Output of a DFT surrogate for known or invented materials (not calculations)

- Ba2HfOS3(001) slab (P4/nmm): ML-DFT-r2SCAN surface formation energy 0.3 J m-2
- Co3In/amorphous hafnium oxide: ML-DFT-r2SCAN (remark: a learned potential made the glass) unrelaxed work of separation 0.6 J m-2
- Cs2Ac3Bi3TeSe3O9(20-1) slab (C2/c): ML-r2SCAN+rVV10 ionization potential (IP) 4.0 eV
- Y5Ge3 on Si(110): ML-r2SCAN with HSE06 band edges (remark: this method failed a lab check) n-SBH 0.3 eV
- amorphous Hf54Al41Te5 oxide: ML-r2SCAN with HSE06's shift (remark: a learned potential made the glass; this method failed a lab check) predicted Tauc optical gap 5.1 eV
- V3B2 in contact with diamond(001): ML-r2SCAN with HSE06 band edges (remark: this method failed a lab check) n-SBH 3.9 eV
- KZrVF7 (P-1): ML-r2SCAN+U (remark: without LO-TO splitting) highest Γ-point phonon frequency 599 cm^-1
- O in Al at 500 K: ML-DFT-r2SCAN free energy of grain boundary segregation -0.3 eV
- PdMg2Ag(110) slab (Fm-3m): ML-DFT-r2SCAN electron work function 4.1 eV
- Y8Ni4Sb3Ru (P63/m): ML-r2SCAN+rVV10 compression modulus 80 GPa
- amorphous Al2O3/P2O5-doped TiO2 (20.2 mol% Al2O3 and 2.5 mol% P2O5): ML-DFT-r2SCAN (remark: a learned potential made the glass) low-frequency dielectric constant 19
- Pd5In3 on Si(001): ML-DFT-r2SCAN interface energy 0.4 J m-2
- C18H13Br (P-1): ML-DFT-HSE06 predicted band gap Eg 3.3 eV
- Sr2LaRuO6 (C2/m), oxygen vacancy: ML-r2SCAN with HSE06 band edges (remark: further charges may be stable) trap level Et − Ev (0/+) 2.1 eV
- ZrGe5N8 (Pnma): ML-DFT-HSE06 predicted band gap Eg 3.3 eV
- β-Al1.5In0.25Ga0.25O3/β-AlIn0.25Ga0.75O3 on β-LuInO3(001): an ML model of a dielectric-dependent hybrid with spin–orbit coupling (remark: this method failed a lab check) valence-band offset (β-Al1.5In0.25Ga0.25O3 minus β-AlIn0.25Ga0.75O3) -0.1 eV